Estimates for ideal, clean interfaces

## tetragonal Sn(100) deposited on orthorhombic Ca2SnO4(010)
ML-estimated r2SCAN+rVV10 results
remark: this method failed a lab check: work of separation
work of separation W_sep: 1.28 J/m^2

## tetragonal Hf3Si2(100) deposited on cubic KBr(100)
ML-estimated r2SCAN+rVV10 results
remark: this method failed a lab check: work of separation
work of separation W_sep: 0.62 J/m^2